ML-r2SCAN meta-GGA gives the (112) surface of Cu2PtAl [P4/mmm] an OH adsorption energy (r2SCAN) of -0.90 eV.

ML-r2SCAN meta-GGA gives a dilute solid solution of manganese in fcc Ag an impurity solution energy relative to its pure element of 0.21 eV.

ML-r2SCAN meta-GGA gives the neutral F vacancy (V(F)) in Li4CaF6 [P4/mmm] (F-rich) a ΔE_f of 7.16 eV.

ML-r2SCAN meta-GGA gives the (001) surface of Ca5Ge3 [I4/mcm] a vacuum work function of 3.94 eV.